Estimates for ideal, clean interfaces

| Crystal | Method | Remark | Work of separation [J/m²] |
|---|---|---|---|
| SrSn(010)/Ni<sub>3</sub>P(101) interface | estimated r2SCAN+rVV10 | - | 1.97 |
| Pb(110)/BiOI(001) interface | estimated r2SCAN+rVV10 | this method failed a lab check: work of separation | 0.34 |
| Fm-3m Ir(111) on Pm-3m Ni3Si(111) | estimated r2SCAN+rVV10 | - | 4.75 |
| Y<sub>3</sub>Ge<sub>4</sub>(001)/Ba<sub>4</sub>Sb<sub>2</sub>O(001) interface | estimated r2SCAN+rVV10 | this method failed a lab check: work of separation | 1.1 |
| Ta<sub>4</sub>N<sub>5</sub>(001)/RuGe(100) interface | estimated r2SCAN+rVV10 | this method failed a lab check: work of separation | 2.54 |
| Ta<sub>2</sub>C(10-10)/NbP(101) interface | estimated r2SCAN+rVV10 | - | 4.81 |
| Pnma Cr3C2(001) on Cmcm CaAg(001) | estimated r2SCAN+rVV10 | - | 2.27 |
| LiGa(111)/Cu<sub>2</sub>SnTe<sub>3</sub>(101) interface | estimated r2SCAN+rVV10 | - | 1.3 |
| AgTcO<sub>4</sub>(112)/hexagonal CdSe(11-20) interface | estimated r2SCAN+rVV10 | - | 0.68 |
| P6/mmm ZrB2(0001) on F-43m BP(110) | estimated r2SCAN+rVV10 | this method failed a lab check: work of separation | 3.75 |
| TlCl(110)/NbRuSb(110) interface | estimated r2SCAN+rVV10 | - | 1.09 |
| Ir(001) on a TaC(110) substrate | estimated r2SCAN+rVV10 | this method has passed no lab check, and failed one on pairs that react | 5.76 |
| CrSb(0001)/K(111) interface | estimated r2SCAN+rVV10 | - | 1.13 |
| Mg(0001) on an AlF<sub>3</sub>(11−20) substrate | estimated r2SCAN+rVV10 | this method failed a lab check: a work of adhesion's change between two substrates | 0.44 |
| NdHg(111)/PdSb<sub>2</sub>(100) interface | estimated r2SCAN+rVV10 | - | 1.95 |
| Mn<sub>3</sub>Ga(001)/ZrB<sub>12</sub>(111) interface | estimated r2SCAN+rVV10 | - | 5.25 |